Estimates, from a fitted model

For each compound: ML-estimated coefficient of thermal expansion [10⁻⁶/K]; ML-estimated enthalpy of formation from the elements [eV/at.]; ML-estimated average atomic volume [Å³]
Cu2SiBi4O10 = 9.3 -1.50 13.8
Na0.94Zr0.51Co0.49O2 = 14.1 -2.48 11.9
FeBa2H6 = 15.0 -0.53 13.6
Sc2CF2 = 11.6 -2.73 12.7
monoclinic W2YRbO8 = 10.3 -2.71 13.4
Al6MnSi10 = 11.7 -0.09 15.8
MnNa3H5 = 33.0 -0.21 12.8
GaSi2W = 8.6 -0.22 15.0
Fe0.68Cu0.32Ga2S4 = 9.9 -0.85 19.9
IrIn6O12 = 8.1 -1.63 12.2
ScRh3B0.15C0.85 = 8.8 -0.60 13.2
CrH (space group P213) = 13.6 -0.04 7.3
LiS2Rh = 14.4 -0.92 15.6
Mg0.98Sc0.02 = 24.4 -0.01 23
Ni6In5 = 13.2 -0.23 16.0
LiTe2O4 = 19.0 -1.42 14.9
Tl0.6Fe1.4N0.658C0.262 = 12.0 0.04 12.4
Ti2HO4 = 13.4 -2.80 9.9
Mg2NO4OH = 17.5 -1.75 10.2
TaIn0.93Ni0.07O4 = 4.7 -2.64 11.9
Ti3AlON = 9.3 -1.75 12.0
Cd6MnBa3CsAs7 = 16.0 -0.67 28
KTa0.91Sb0.09O3 = 7.6 -2.84 13.1
Ti2AlC0.6N0.4 = 8.1 -0.93 13.5